Estimated by a model fitted to DFT

Q: What does ML-r2SCAN give for Ru_int in the 0 charge state in HfO2 (monoclinic)?
A: The kinetic barrier to long-range diffusion is 2.67 eV.

Q: What does ML-predicted HSE06 give for a complex of substitutional gallium on the hafnium sublattice and an extra, interstitial fluorine atom in Hf0.5Zr0.5O2 in hafnia's polar orthorhombic form, with Hf and Zr in alternate (001) planes?
A: The charge-conserving binding energy for Ga_Hf(-1) + F_i(-1) → Ga_Hf–F_i(-2) is 0.17 eV.

Task: estimate the estimated HSE06 result for the nearest-neighbour configuration of the Sn-on-Si substitution and the Sc-on-Si substitution in 4H-SiC (P63mc).
Answer: binding energy (attraction positive) for Sc_Si(-1) + Sn_Si(0) → Sc_Si–Sn_Si(-1) -0.11 eV

Task: estimate the ML-HSE06 result for Te substituting for O beside a Lu atom occupying an In site in crystalline InGaZnO4, with Ga and Zn ordered in rows.
Answer: pair binding energy at total charge +2 0.32 eV

Task: estimate the ML-HSE06 result for W on the Zr site beside Nb replacing a Zr atom in m-ZrO2 (remark: shallow levels aren't counted).
Answer: ε(0/-1) above the valence band maximum 4.42 eV

Q: What does ML-predicted r2SCAN give for Ni on Al moving with a neighbouring V_Al in the -2 charge state in Al2O3 (corundum)?
A: The energy barrier for diffusion (excluding formation) is 2.49 eV.

Task: estimate the ML-estimated HSE06 result for interstitial Ga beside La substituting for Ga in wurtzite GaN.
Answer: Fermi-level-dependent binding energy at the conduction band's bottom 0.52 eV

Task: estimate the ML-estimated HSE06 result for a Cl atom at an interstitial site beside a C interstitial in silicon.
Answer: binding energy (Fermi level at the conduction band's bottom) 2.23 eV

Q: What does ML-predicted r2SCAN give for Nb in interstitial configuration in charge state +2 in BN (hexagonal)?
A: The diffusion barrier is 0.68 eV.

Q: What does ML-HSE06 give for B on the In sublattice immediately neighbouring Nb occupying one Ga site in CuAu-I ordered InGaAs2 (P-4m2) (an ordered alloy) (remark: shallow levels aren't counted)?
A: The transition level above valence band (+2/0) is 0.29 eV.

Q: What does ML-HSE06 give for substitutional B on the Si site and the Lu_Si substitutional defect on neighbouring sites in α-quartz SiO2 (remark: shallow levels aren't counted)?
A: The -1/-2 thermodynamic level below the CBM is 3.92 eV.

Q: What does estimated HSE06 give for a nearest-neighbor pair of an extra, interstitial chlorine atom and scandium in place of one aluminum atom in wurtzite AlN?
A: The binding energy of the pair in charge state -1 is 0.69 eV.